A fitted model's guesses for real and hypothetical materials (not calculations).

ML-r2SCAN run on LiAl5O8 in F-43m, (100) surface finished: ionization energy = 6.06 eV
ML-r2SCAN run on GaSeF in P63/mmc, (10-10) surface finished: ionization energy = 6.92 eV
ML-r2SCAN run on monoclinic Sr₇CaMn₅Ti₃O₂₄(111̄) surface in Cm, no. 8 finished: ionization energy = 5.09 eV
ML-r2SCAN+rVV10 run on orthorhombic Na₈As₂Te(100) surface in Immm, no. 71 finished: ionization energy = 2.70 eV
ML-r2SCAN run on tetragonal Ba₃IrO₅(100) surface in P4bm, no. 100 finished: ionization energy = 2.05 eV
ML-r2SCAN+rVV10 run on monoclinic C₄H₈GeO₈(111) surface in P2₁/c, no. 14 finished: ionization energy = 6.98 eV
ML-r2SCAN run on orthorhombic Y₂CoSbO₇(010) surface in Imma, no. 74 finished: ionization energy = 4.73 eV
ML-r2SCAN+rVV10 run on Ca4CoO6 in R-3c, (11-20) surface finished: ionization energy = 4.00 eV
ML-r2SCAN run on rhombohedral Li₂TaVO₆(011̄2) surface in R3, no. 146 finished: ionization energy = 7.31 eV
ML-r2SCAN run on Tl2Sb2O(VO4)2 in P21/c, (010) surface finished: ionization energy = 5.32 eV
ML-r2SCAN+rVV10 run on Fr3NdCl6 in R-3, (0001) surface (remark: 4f levels left out) finished: ionization energy = 6.33 eV
ML-r2SCAN run on triclinic Ta₄ZnCd₇Au₄O₂₄(001) surface in P1, no. 1 finished: ionization energy = 6.31 eV